Surrogate-model predictions

| Crystal | Space group | Case | Method | Remark | Result |
|---|---|---|---|---|---|
| 4H-SiC | P63mc | Sc_Si-Te_Si pair | ML-predicted HSE06 | - | binding energy of the complex formed via Sc_Si(-1) + Te_Si(0) → Sc_Si–Te_Si(-1) 0.21 eV |
| monoclinic HfO2 | P21/c | extra, interstitial nitrogen atom beside iodine on the oxygen site | estimated HSE06 | shallow levels aren't counted | position of the -2/-4 level above the VBM 5.65 eV |
| Si-I | - | Pd on Si's site next to interstitial Ni | ML-predicted HSE06 | - | pair binding energy (Pd_Si(-1) + Ni_i(0) → Pd_Si–Ni_i(-1)) 0.53 eV |
| gallium mononitride (GaN) | - | vanadium interstitial paired with Al incorporated on the Ga sublattice | ML-estimated HSE06 | - | association energy for neutral pair from neutral constituents (positive if bound) 0.07 eV |
| monoclinic ZrO2 | P21/c | single Ba atom replacing Zr in the first coordination shell of the Cl-on-O substitution | ML-predicted HSE06 | - | pair binding energy for a Fermi level at mid-gap 1.1 eV |
| alpha-quartz SiO2 | - | complex of magnesium in place of one silicon atom and a V_Si vacancy | surrogate HSE06 | - | binding energy (positive if they attract) (Mg_Si(-1) + v_Si(0) → Mg_Si–v_Si(-1)) 2.79 eV |
| Hf0.5Zr0.5O2 in hafnia's polar orthorhombic form, with Hf and Zr in alternate (001) planes | - | substitutional Sr on the Hf site as a nearest neighbour of Br on the O sublattice | estimated HSE06 | shallow levels aren't counted | transition level above valence band (+3/+1) 0.82 eV |
| InGaZnO4 | P2/m | substitutional phosphorus on the indium sublattice beside fluorine at an oxygen site, an ordered alloy | ML-predicted HSE06 | shallow levels aren't counted | E(+3/+1) − E_VBM 2.42 eV |